However they are worded, all statements below give machine-learned estimates of the named method's results, not calculations or measurements. Some random noise has been added.

The surrogate r2SCAN work of separation (relaxed, with the impurity staying on whichever surface gives the lower energy) for M′-fergusonite-type YTaO4(010) coated with TiN(001), with 8.7 S atoms per square nanometre at the boundary (remark: not checked against measurements) is about 0.1 J/m2.
Surrogate r2SCAN+rVV10 puts the relaxed work of separation for the Ca(111)/rock salt-type TiN(110) boundary decorated with an amount of H equivalent to 0.62 ML (remark: this method has passed no lab check, and failed one on pairs that react) at 2.7 J/m2.
Surrogate r2SCAN puts the interfacial work of separation (both surfaces relaxed, impurity retained by the one that binds it more strongly) for the Ag(111)-on-matlockite-type LaOBr(001) interface carrying a sheet density of 8.2e14 Ti atoms per cm² (remark: not checked against measurements) at about 0.6 J/m2.
The surrogate r2SCAN+rVV10 number for the relaxed separation work of an overlayer of Sn(100) on tugarinovite-type MoO2(100) with S at a coverage of 0.92 ML at the buried interface (remark: this method has passed no lab check, and failed one on pairs that react) is about 1.5 J/m².
The table lists the surrogate r2SCAN+rVV10 film-substrate work of separation (including relaxation, with the impurity remaining on the surface where it is more stable) for Hf(0001) bonded to LiCl(001) (rock salt structure) with B at a dose of 9.3e14 cm^-2 in between (remark: this method failed a lab check: a work of adhesion's change between two substrates) as about 0.7 J/m².
The relaxed separation work (lower of the values for leaving the impurity on the film or on the substrate) obtained with surrogate r2SCAN+rVV10 for the Re(0001)/TaN-ended ε-TaN-type TaN(11-21) boundary decorated with S at 12.4 atoms per nm² (remark: this method has passed no lab check, and failed one on pairs that react) is about 1.75 J/m².
The predicted relaxed work of adhesion for Mo(110) on ZrO2(001) (tetragonal zirconia structure) with 3.3 atoms of F per square nanometre where the two meet (remark: this method failed a lab check: a work of adhesion's change between two substrates), using surrogate r2SCAN+rVV10, is about 2.2 J/m².
When the K(110)/Ta2C(01-11) (anti-CdI2 structure) interface after the addition of 2.50 ML of N (remark: this method has passed no lab check, and failed one on pairs that react) is treated with surrogate r2SCAN+rVV10, the relaxed separation work is 1.8 J/m².
The table lists the surrogate r2SCAN relaxed work of separation (cost per unit area of detaching the film, with the impurity on the more favourable face) for Au(111) in contact with Ta3N5(011) (pseudobrookite structure) across an interface containing H at 0.60 monolayer coverage (remark: not checked against measurements) as about 0.1 J/m².
The surrogate r2SCAN+rVV10 value of the relaxed work of separation for the Ni(111)/scheelite-type SrMoO4(001) interface with H impurities at 9.5e14 cm⁻² (remark: this method failed a lab check: a work of adhesion's change between two substrates) is 0.43 J/m².
Surrogate r2SCAN relaxed separation work for the Ni(001)/TiO2-ended cubic perovskite-type SrTiO3(001) interface with a sheet density of 2.6e14 S atoms per cm² (remark: not checked against measurements): 0.31 J/m2.
According to surrogate r2SCAN+rVV10, the relaxed separation work for the interface between Ru(0001) and BaO-ended BaZrO3(001) (cubic perovskite structure) containing 9.5e14 B atoms per square centimetre (remark: this method failed a lab check: a work of adhesion's change between two substrates) equals 2.7 J/m².
